Machine-learning estimates, not calculations

ML-estimated HSE06 gives O replacing a Ge atom next to interstitial Mn in zinc-blende SiGe (space group F-43m) (an ordered alloy) a neutral complex dissociation energy of 1.98 eV.
surrogate r2SCAN gives Hf(i), q = +4 in orthorhombic YF3 an activation energy for migration of 2.28 eV.
surrogate HSE06 predicts that Ti on Ga's site next to interstitial H in wurtzite GaN has a stabilization energy of the pair in Ti_Ga(+1) + H_i(+1) → Ti_Ga–H_i(+2) of -0.26 eV.
ML-estimated HSE06 gives K on Mg's site next to N on O's site in MgO (space group Fm-3m) a charge-neutral pair binding energy of 1.75 eV.
ML-HSE06 gives Be occupying one Si site and substitutional P on the O site side by side in alpha-quartz SiO2 (space group P3221) (remark: shallow levels aren't counted) a transition level above valence band (-2/-3) of 6.35 eV.
ML-HSE06 predicts that W atom at an interstitial site, q = +3 in tetragonal ZrO2 has an energy barrier for diffusion (excluding formation) of 2.09 eV.
ML-predicted HSE06 gives Na on the Ca sublattice and Al on the Ca sublattice on neighbouring sites in fluorite CaF2 (remark: shallow levels aren't counted) a 0/-2 thermodynamic level below the CBM of 0.47 eV.
estimated HSE06 gives a nearest-neighbor pair of P in place of one Zr atom and Ni on the Zr site in zircon-type ZrSiO4 (remark: shallow levels aren't counted) a ε(+1/0) measured down from the conduction band edge of 5.21 eV.
estimated HSE06 predicts that the S_Ge-Li_i complex in germanium has an equilibrium binding energy at mid-gap of 0.53 eV.
ML-estimated HSE06 gives Sr substituting for Zn and H at an interstitial site side by side in zinc-blende ZnSe (remark: shallow levels aren't counted) a +1/-1 thermodynamic level (from VBM) of 1.76 eV.
surrogate HSE06 predicts that Ga on La's site next to Y on La's site in hexagonal La2O3 (remark: shallow levels aren't counted) has a position of the 0/-2 level above the VBM of 4.37 eV.
estimated r2SCAN predicts that Lu_N with a neighbouring V_N in ZrN (rock-salt) has a hopping barrier for long-range diffusion of 3.79 eV.
ML-estimated HSE06 gives the S vacancy immediately neighbouring the O_i defect in zinc-blende ZnS a binding energy in the neutral charge state of 2.56 eV.
ML-estimated HSE06 predicts that a single Na atom replacing Si as a nearest neighbour of the N vacancy in β-Si3N4 has an energy released by the reaction Na_Si(-1) + v_N(+1) → Na_Si–v_N(0) of 3.86 eV.
ML-estimated HSE06 gives the nearest-neighbour pair of the Cu_Ga substitutional defect and the Fe interstitial in zinc-blende GaAs a reaction energy gain for Cu_Ga(-1) + Fe_i(+1) → Cu_Ga–Fe_i(0) of 0.8 eV.
estimated HSE06 predicts that the nearest-neighbour configuration of one Nb atom in place of a host In atom and Ta on the In sublattice in bixbyite In2O3 has a binding energy of the +4 complex of -1.14 eV.
ML-estimated HSE06 predicts that W on interstitial sites [+6] in LaAlO3 (space group R-3c) (rhombohedral) has a migration barrier of 3.74 eV.
ML-estimated HSE06 predicts that the As_N-Sc_Al pair in wurtzite AlN (space group P63mc) (remark: shallow levels aren't counted) has a position of the +1/0 level above the VBM of 1.46 eV.
ML-predicted r2SCAN gives Ge_int [+4] in LiTaO3 (space group R3c) (rhombohedral) a long-range migration barrier of 2.76 eV.
ML-predicted HSE06 gives a carbon interstitial paired with a potassium interstitial in 4H-SiC a binding energy (Fermi level at the valence band's top) of -0.68 eV.
surrogate HSE06 gives Sc substituting for Hf paired with the V_Hf defect at nearest-neighbour distance in hafnon (HfSiO4) a complex binding energy, Sc_Hf(-1) + v_Hf(0) → Sc_Hf–v_Hf(-1) of 0.07 eV.
ML-estimated r2SCAN predicts that interstitial Be atoms [+2] in zinc-blende BAs has a migration enthalpy of 1.09 eV.
ML-HSE06 gives Fe atom at an interstitial site carrying total charge +1 in rutile SnO2 an activation energy for migration of 0.22 eV.
ML-predicted HSE06 predicts that one I atom in place of a host O atom next to Sb at a site normally held by Zr in Hf0.5Zr0.5O2 in hafnia's polar orthorhombic form, with Hf and Zr in alternate (001) planes (remark: shallow levels aren't counted) has a +8/+6 charge-state transition energy above the VBM of 0.2 eV.
ML-estimated HSE06 gives the As-on-O substitution directly beside P at a site normally held by O in rutile GeO2 (remark: shallow levels aren't counted) a thermodynamic charge transition level (0/-1) from the valence band of 2.99 eV.
ML-HSE06 gives interstitial Fe next to interstitial H in sapphire (Al2O3) a fixed-charge binding energy (q = 0) of 1.56 eV.
ML-HSE06 predicts that a single C atom replacing O immediately neighbouring one S atom in place of a host O atom in wurtzite ZnO (remark: shallow levels aren't counted) has a 0/-1 level relative to the VBM of 2.23 eV.
surrogate HSE06 predicts that a complex of a Be_Hf substitution and a Ta_Hf substitution in HfO2 (space group Pca21) (remark: shallow levels aren't counted) has a transition level below conduction band (+1/0) of 4.82 eV.
estimated HSE06 predicts that the nearest-neighbour configuration of N substituting for O and the Ti_Sc substitutional defect in cubic Sc2O3 (space group Ia-3) (remark: shallow levels aren't counted) has a transition level above valence band (+3/+2) of 1.47 eV.
ML-estimated HSE06 gives Cl on S's site next to Zn on Mo's site in 2H-MoS2 (space group P63/mmc) a binding energy (attraction positive) for Cl_S(0) + Zn_Mo(-2) → Cl_S–Zn_Mo(-2) of 1.55 eV.
estimated HSE06 predicts that Li on Ce's site next to Mg on Ce's site in fluorite CeO2 has a binding energy of the complex formed via Li_Ce(-1) + Mg_Ce(-2) → Li_Ce–Mg_Ce(-3) of 0.57 eV.
ML-estimated HSE06 gives the I_O-V_Cu pair in cuprite Cu2O a binding energy (positive if they attract) (I_O(+1) + v_Cu(-1) → I_O–v_Cu(0)) of 2.51 eV.